Estimated by a model fitted to DFT

Task: estimate the ML-estimated r2SCAN+rVV10 result for Pt3Sn(111) on Ta2C(01−12) (anti-CdI2 structure) (remark: this method has passed no lab check, and failed one on pairs that react).
Answer: separation work 3.95 J m⁻²

Q: What does ML-estimated r2SCAN+rVV10 give for Ta₄AlC₃(0001) on a Ti₂InN(0001) substrate?
A: The ideal work of separation (W_sep) is 5.64 J m⁻².

Task: estimate the ML-estimated r2SCAN+rVV10 result for P63/mmc Ta2GaC(0001) on Fm-3m SnF3(111) (remark: this method failed a lab check: work of separation).
Answer: ideal work of separation (W_sep) 1.6 J m⁻²

Q: What does ML-estimated r2SCAN+rVV10 give for Nb₃Pt(100) on a ScS(100) substrate?
A: The ideal work of separation (W_sep) is 2.33 J m⁻².

Q: What does ML-estimated r2SCAN+rVV10 give for PbI₂(0001) on an AlInAs₂(100) [zincblende (110)] substrate?
A: The ideal work of separation (W_sep) is 0.2 J m⁻².

Task: estimate the ML-estimated r2SCAN+rVV10 result for TiW(100) [bcc (100)] on a B(011̄2) substrate (remark: this method failed a lab check: work of separation).
Answer: ideal work of separation (W_sep) 4.8 J m⁻²

Q: What does ML-estimated r2SCAN+rVV10 give for Ni₃Se₂(101̄1) on a Hf₂Si(001) substrate?
A: The ideal work of separation (W_sep) is 3.52 J m⁻².

Task: estimate the ML-estimated r2SCAN+rVV10 result for Zr₅Te₆(112̄0) on a Ta(110) substrate.
Answer: ideal work of separation (W_sep) 2.82 J m⁻²

Task: estimate the ML-estimated r2SCAN+rVV10 result for Pd(111) on V2C(111) (ζ-Fe2N structure) (remark: this method has passed no lab check, and failed one on pairs that react).
Answer: separation work 4.1 J m⁻²

Q: What does ML-estimated r2SCAN+rVV10 give for a NiAl(110)/MgGa₂O₄(001) (spinel structure) stack (remark: this method failed a lab check: a work of adhesion's change between two substrates)?
A: The separation work is 0.82 J m⁻².

Q: What does ML-estimated r2SCAN+rVV10 give for P63/mmc Mg(10-10) on Pm-3m ScPt(110)?
A: The ideal work of separation (W_sep) is 1.85 J m⁻².

Task: estimate the ML-estimated r2SCAN+rVV10 result for V₅Si₃(110) on a cubic GeTe(110) substrate (remark: this method failed a lab check: work of separation).
Answer: ideal work of separation (W_sep) 2.57 J m⁻²

Task: estimate the ML-estimated r2SCAN+rVV10 result for cubic CdS(110) on a KLaS₂(101̄4) substrate.
Answer: ideal work of separation (W_sep) 0.67 J m⁻²

Q: What does ML-estimated r2SCAN+rVV10 give for TiAl₃(112) on a TiN(100) substrate?
A: The ideal work of separation (W_sep) is 1.59 J m⁻².

Q: What does ML-estimated r2SCAN+rVV10 give for Fm-3m NdSe(100) on Im-3m Ir3Ge7(100)?
A: The ideal work of separation (W_sep) is 1.76 J m⁻².

Task: estimate the ML-estimated r2SCAN+rVV10 result for CsS(101) on a cubic CsPbBr₃(110) substrate.
Answer: ideal work of separation (W_sep) 0.25 J m⁻²

Q: What does ML-estimated r2SCAN+rVV10 give for V₃Sb(110) on a hexagonal C(0001) substrate?
A: The ideal work of separation (W_sep) is 1.75 J m⁻².

Q: What does ML-estimated r2SCAN+rVV10 give for Dy(0001) on a MgF₂(100) substrate (remark: this method failed a lab check: work of separation)?
A: The ideal work of separation (W_sep) is 0.96 J m⁻².

Q: What does ML-estimated r2SCAN+rVV10 give for R-3 Mo3Te4(10-11) on Pm-3m LuPd(100)?
A: The ideal work of separation (W_sep) is 2.4 J m⁻².

Q: What does ML-estimated r2SCAN+rVV10 give for P63/mmc La(0001) on P6/mmm TaB2(0001)?
A: The ideal work of separation (W_sep) is 3.87 J m⁻².

Task: estimate the ML-estimated r2SCAN+rVV10 result for Si(111) on a SnSe₂(0001) substrate.
Answer: ideal work of separation (W_sep) 1.48 J m⁻²

Task: estimate the ML-estimated r2SCAN+rVV10 result for TiIr₃(100) on a HfSe₃(001) substrate (remark: this method failed a lab check: work of separation).
Answer: ideal work of separation (W_sep) 2.24 J m⁻²

Q: What does ML-estimated r2SCAN+rVV10 give for P63/mmc CaIn2P2(0001) on P63mc InN(0001)A?
A: The ideal work of separation (W_sep) is 2.08 J m⁻².

Task: estimate the ML-estimated r2SCAN+rVV10 result for Pt(100) on a Ca₃WO₆(101̄) substrate (remark: this method failed a lab check: work of separation).
Answer: ideal work of separation (W_sep) 1.62 J m⁻²